Rough figures, taken from calculations and perturbed at random

We ran approximate DFT (r2SCAN) on La migration by the interstitial mechanism in SnO in P4/nmm (tetragonal, charge +3) (remark: In r2SCAN a form with the displaced host atom further from the guest, or the host further rearranged, lies up to 0.3 eV below the lowest compact form) and found that its migration barrier (within the (0 0 1) plane) is 1.87 eV. We ran approximate hybrid DFT (HSE06) on N on O's site next to Ta on Hf's site in HfO2 in Pca21 (remark: some electrons of N_O–Ta_Hf(-4) may be the host's own; some electrons of Ta_Hf(-3) may be the host's own) and found that its binding energy (positive if they attract) (N_O(-1) + Ta_Hf(-3) → N_O–Ta_Hf(-4)) is -0.63 eV. We ran approximate hybrid DFT (HSE06) on hydrogen in an interstitial position complexed with a magnesium atom occupying a hafnium lattice site in ordered Hf₀.₅Zr₀.₅O₂ in Pc, no. 7 (an ordered alloy) (remark: the host may rearrange around Mg_Hf(0)) and found that its binding energy (positive if they attract) (between neutral defects) is 4.96 eV. When Sbᵢ migration in gallium mononitride (GaN) in P6₃mc, no. 186 (wurtzite, charge state +3) is calculated with approximate hybrid DFT (HSE06) (remark: In r2SCAN another form that isn't compact lies up to 0.1 eV below the one that the barrier counts from), the migration barrier (within the (0 0 1) plane) is 1.78 eV. We ran approximate hybrid DFT (HSE06) on an oxygen monovacancy complexed with a calcium atom occupying an aluminum lattice site in α-aluminium oxide in R3̄c, no. 167 and found that its binding energy (positive if they attract) (Ca_Al(-1) + v_O(+1) → Ca_Al–v_O(0)) is 1.78 eV. We ran approximate hybrid DFT (HSE06) on hydrogen in an interstitial position complexed with an oxygen monovacancy in bromellite (beryllium monoxide) and found that its transition level below conduction band (-1/-3) is 1.12 eV. When a sulfur substitutional complexed with a phosphorus substitutional in diamond (carbon) is calculated with approximate hybrid DFT (HSE06), the transition level above valence band (-1/-2) is 5.28 eV. When Hf on Al's site next to Li on Al's site in wurtzite AlN in P63mc is calculated with approximate hybrid DFT (HSE06), the binding energy (positive if they attract) (Hf_Al(+1) + Li_Al(-1) → Hf_Al–Li_Al(0)) is 0.58 eV.